Machine-learning estimates, not calculations

With ML-estimated r2SCAN+rVV10, we obtain for P6̄2m TaN (101̄0) grown on Pm3̄m YbHg (110) an interfacial work of separation of 3.51 J m-2.

With ML-estimated r2SCAN+rVV10, we obtain for K(110) on NaTaO3(120) (orthorhombic perovskite structure) (remark: this method failed a lab check: a work of adhesion's change between two substrates) an interfacial work of separation of 0.78 J m-2.